Estimated by a model fitted to DFT

We ran ML-HSE06 on a complex of scandium in place of one hafnium atom and silicon substituting for oxygen in monoclinic HfO2 and found that its Fermi-level-dependent binding energy at mid-gap is 1.35 eV.
We ran ML-predicted HSE06 on an Au_C substitution next to S at a C site in 4H-SiC in P63mc and found that its pair binding energy at total charge +2 is 0.4 eV.